Machine-learning estimates for real and hypothetical materials (not simulated directly).

When monoclinic Rb$_3$CeSiGe$_2$Sb$_2$Te$_9$ (space group C2/m, no. 12) is calculated with ML-r2SCAN+rVV10, the effective mass of a hole (m*$_h$) is 4.9 m_0. When rhombohedral ordered CaTe$_{0.25}$Se$_{0.75}$ (space group R3m, no. 160) is calculated with ML-r²SCAN, the effective mass of a hole (m*$_h$) is 2.37 m_0. When monoclinic Ca$_2$Mg$_2$ThN$_4$ (space group C2/m, no. 12) is calculated with ML-r²SCAN, the effective mass of a hole (m*$_h$) is 1.38 m_0. We ran ML-r2SCAN+rVV10 on GeH4CN8 (space group P1) and found that its effective mass of a hole (m*$_h$) is 8.1 m_0. When cubic RuS$_2$ (ruthenium disulfide) (space group Pa-3, no. 205) is calculated with ML-r²SCAN, the effective mass of a hole (m*$_h$) is 2.03 m_0. When trigonal CsAlMo$_2$O$_8$ (cesium aluminum molybdate) (space group P-3m1, no. 164) is calculated with ML-r²SCAN, the effective mass of a hole (m*$_h$) is 3.00 m_0. We ran ML-r²SCAN on tetragonal K$_2$Ac$_2$Ti$_3$O$_{10}$ (space group I4/mmm, no. 139) and found that its effective mass of a hole (m*$_h$) is 3.5 m_0. We ran ML-r2SCAN+rVV10 on monoclinic SrAsS$_3$ (space group P2$_1$/c, no. 14) and found that its effective mass of a hole (m*$_h$) is 2.41 m_0. When triclinic La$_2$Ho$_6$SCl$_9$O$_5$ (space group P-1, no. 2) is calculated with ML-r²SCAN, the effective mass of a hole (m*$_h$) is 8.0 m_0. When triclinic CaMgZr$_2$Ag$_4$Br$_{16}$ (space group P1, no. 1) is calculated with ML-r²SCAN, the effective mass of a hole (m*$_h$) is 3.3 m_0. We ran ML-r2SCAN+rVV10 on RbCu2(CN)3·H2O (space group P21/c) and found that its effective mass of a hole (m*$_h$) is 2.65 m_0. When hexagonal Na$_3$Sr$_3$BSb$_4$ (space group P6$_3$mc, no. 186) is calculated with ML-r2SCAN+rVV10, the effective mass of a hole (m*$_h$) is 0.49 m_0. When Ba4SiAs4 (space group P-43n) is calculated with ML-r2SCAN+rVV10, the effective mass of a hole (m*$_h$) is 1.53 m_0. When orthorhombic Cs$_4$Li$_8$Re$_6$O$_{27}$ (space group Pnma, no. 62) is calculated with ML-r2SCAN+U, the effective mass of a hole (m*$_h$) is 26.7 m_0. When Mg6Sc3Ga2Ni4Sb5O30 (space group P21/c) is calculated with ML-r²SCAN, the effective mass of a hole (m*$_h$) is 7.6 m_0. When Ba3Co(CN)3 (space group P63/m) is calculated with ML-r2SCAN+rVV10, the effective mass of a hole (m*$_h$) is 2.54 m_0. We ran ML-r2SCAN+U on tetragonal MgAs$_2$O$_4$ (space group P4$_2$/mbc, no. 135) and found that its effective mass of a hole (m*$_h$) is 2.19 m_0. We ran ML-r²SCAN on monoclinic Cr$_3$Cu$_2$NiBi$_6$O$_{18}$ (space group P2$_1$/c, no. 14) and found that its effective mass of a hole (m*$_h$) is 4.4 m_0. When tetragonal Eu$_2$MoO$_6$ (space group P4$_2$/mnm, no. 136) is calculated with ML-r²SCAN, the effective mass of a hole (m*$_h$) is 3.14 m_0. When monoclinic Cu$_2$CdSnTe$_3$S (space group Cm, no. 8) is calculated with ML-r2SCAN+rVV10, the effective mass of a hole (m*$_h$) is 0.49 m_0. When orthorhombic Tl$_2$Ge$_2$Ru$_2$S$_{13}$ (space group Fdd2, no. 43) is calculated with ML-r2SCAN+rVV10, the effective mass of a hole (m*$_h$) is 4.6 m_0. We ran ML-r2SCAN+rVV10 on trigonal CsY$_2$AsTe$_2$ (space group P-3m1, no. 164) and found that its effective mass of a hole (m*$_h$) is 0.44 m_0. We ran ML-r²SCAN on RbKTa2O6 (space group P4/mmm) and found that its effective mass of a hole (m*$_h$) is 2.01 m_0. We ran ML-HSE06 with spin-orbit coupling where it matters, averaged at 300 K, over all directions on monoclinic SiPoS (space group P2$_1$/c, no. 14) and found that its ⟨m$_h$*⟩ (HSE06) is 0.81 m_0. We ran ML-r2SCAN+U on monoclinic K$_2$Ti$_3$O$_7$ (space group P2$_1$/m, no. 11) and found that its effective mass of a hole (m*$_h$) is 9.8 m_0. When monoclinic CaV$_2$O$_2$F$_8$ (space group C2/m, no. 12) is calculated with ML-r2SCAN+rVV10, the effective mass of a hole (m*$_h$) is 11.9 m_0. We ran ML-r2SCAN+rVV10 on monoclinic Cs$_2$GeSe$_2$S (space group C2/m, no. 12) and found that its effective mass of a hole (m*$_h$) is 2.71 m_0. We ran ML-r²SCAN on Na2BaCa(PO4)2 (space group P-3m1) and found that its effective mass of a hole (m*$_h$) is 3.7 m_0. When tetragonal K$_3$LiBe$_2$H$_8$ (space group P-4, no. 81) is calculated with ML-r²SCAN, the effective mass of a hole (m*$_h$) is 3.4 m_0. We ran ML-HSE06 with spin-orbit coupling where it matters, averaged at 300 K, over all directions on HgZn4Se5 (space group R3m) and found that its ⟨m$_h$*⟩ (HSE06) is 0.66 m_0. When rhombohedral La$_2$OSeF$_2$ (space group R-3m, no. 166) is calculated with ML-r²SCAN, the effective mass of a hole (m*$_h$) is 1.68 m_0. When triclinic Be$_3$(PO$_4$)$_2$ (beryllium phosphate) (space group P-1, no. 2) is calculated with ML-r²SCAN, the effective mass of a hole (m*$_h$) is 5.4 m_0.